Machine-learning estimates for materials that may not exist (not simulated directly).

Task: estimate the ML model of a dielectric-dependent hybrid+SOC result for a NaSbO3/K0.5Na0.5NbO3 heterostructure on a (001) KTa0.5Nb0.5O3 substrate (remark: this method failed a lab check).
Answer: VBO (first layer − the second layer) -0.6 eV

Q: What does an ML model of a dielectric-dependent hybrid+SOC give for a PbSnO3/LaScO3 heterostructure on a (001) BaZr0.25Ti0.75O3 substrate (remark: this method failed a lab check)?
A: The VBO (first layer − the second layer) is 0.5 eV.